Formula	Symmetry	Functional	Constant-volume specific heat (Cv, 298 K) [J/g·K]
CsLiThTe3	Cmcm, No. 63	ML-r2SCAN+rVV10	0.19